ML-DFT-HSE06 gives a Cu3CsSe2(001) slab in #12 (from the bulk band edges) an ionisation energy of 1.99 eV. ML-r2SCAN+rVV10 gives Sc2AsSe in Pmmn a shear modulus μ of 61 GPa. ML-DFT-r2SCAN gives Al2In3F9 in #167 a hole effective mass mp* of 4.9 m_e. ML-HSE06 + spin-orbit coupling gives the Al0.125Ga0.875As/GaAs heterojunction, coherently strained to (001)-oriented GaAs0.8125P0.1875 (remark: this method failed a lab check) a conduction band offset ΔEc (positive if lower in Al0.125Ga0.875As) of -0.07 eV. ML-HSE06 + spin-orbit coupling gives the AlN/In0.125Al0.125Ga0.75N heterojunction, coherently strained to (10−10)-oriented GaN (remark: this method failed a lab check) a valence band offset ΔEv (positive if lower in In0.125Al0.125Ga0.75N) of -0.65 eV. ML-DFT-r2SCAN gives a La2ZnO4(100) slab in #64 an ionisation energy of 4.94 eV. ML-DFT-HSE06 predicts that the (11-25) surface of ScGeO3 in P-31m (from the bulk band edges) has an ionisation energy of 6.96 eV. ML-r2SCAN+rVV10 with HSE06 band edges predicts that Al3Sc(111)/YPO4(100) has an n-SBH of 3.04 eV.